Estimates for ideal, clean interfaces

Fm-3m Co(111) on P63/mmc Pm(0001) by ML-estimated r2SCAN+rVV10 → interface separation energy 3.51 J/m^2